Estimates, from a fitted model

Table. ML-estimated fusion temperature [kelvins].
ScP3F18: 329
SrSnSc2Se6: 1372
BaCdGeTe4: 1095
Rb3Dy2I9 [P-3m1]: 946
Ti5Si2: 2124
K0.64Na0.36Cl: 911
Rb2EuCl4: 969
Si6Cl4O2: 765
LaFe: 1125
In3Tl4Pb: 470
EuI3: 841
AgH: 696
LiSeON: 550
Li2ZnSi5O12: 1350
ZnSiSb2: 944
Os0.96Pt0.04: 3172
K3LaBr6: 895
Zn6Se8Rb: 1341
Eu7ScO12: 2334
Y2Ca: 1224
CsPtCl3: 724
Cl12PtSe2: 414
Mo0.9Rh0.1: 2259
Nd3Nb3In2O15: 1900